Machine-learning estimates, not calculations

{"compound": "Fm3̄m CoSi₂ (110) with a P6/mmm TaB₂ (0001) overlayer", "method": "ML-predicted r²SCAN+rVV10", "separation work [J/m2]": 4.94}
{"compound": "P4₁2₁2 TeO₂ (110) with a R3̄m BaGeF₆ (101̄0) overlayer", "method": "ML-predicted r²SCAN+rVV10", "separation work [J/m2]": 0.39}
{"compound": "Pm-3n V3Sb(100) on I4/m Ta4N5(001)", "method": "ML-predicted r²SCAN+rVV10", "separation work [J/m2]": 3.21}
{"compound": "R3̄m NaYS₂ (101̄4) with a Pnma ZrPtGe (100) overlayer", "method": "ML-predicted r²SCAN+rVV10", "remark": "this method failed a lab check: work of separation", "separation work [J/m2]": 1.75}